Task: estimate the ML-r2SCAN with HSE06 band edges result for a Ge substitutional on P (Ge_P) in MgP2 [P43212] (at the defect's most favorable μ limit) (remark: further charges may be stable).
Answer: formation energy with Fermi level at valence band top (charge 0) 1.33 eV